Surrogate-model predictions

rhombohedral LaAlO3, Ag replacing an Al atom next to substitutional W on the Al sublattice
functional: surrogate HSE06
fixed-charge binding energy (q = +1): 1.08 eV

zinc-blende GaP, Mn_int with charge 0
functional: surrogate HSE06
migration enthalpy: 0.53 eV

rutile SnO2, La substituting for Sn adjacent to one F atom in place of a host O atom
functional: ML-predicted HSE06
remark: shallow levels aren't counted
energy of the +2/+1 transition below the conduction band bottom: 2.76 eV

HfZrO4 (space group Pc), P_Zr-Sr_Hf pair, an ordered alloy
functional: ML-estimated HSE06
binding energy (positive if they attract) (P_Zr(+1) + Sr_Hf(0) → P_Zr–Sr_Hf(+1)): 1.32 eV